tetragonal Mn2RuPt9 (P4/mmm, no. 123) by ML-r2SCAN -> phonon-limited resistivity at 300 K 21.9 μΩ cm